Estimates, from a fitted model

For each compound: ML-estimated formation enthalpy [eV/at.]; ML-estimated Debye temperature [K]; ML-estimated heat conductivity [W m⁻¹ K⁻¹]; ML-estimated bulk modulus [GPa]; ML-estimated highest phonon frequency [wavenumbers]
AuI3, -0.06 100 0.71 13 183
AlCdGeO4F, -2.47 470 3.76 120 909
Y6S23 (Fm-3m), -1.36 280 3.81 49 492
TeMnO4, -1.54 430 6.2 120 785
K4Al23, -0.05 390 29.8 53 374
Ba3SrO, -1.16 130 4.84 16 148
Cd3N2, 0.25 280 6.5 110 470
Mg2O, -1.95 620 59 80 421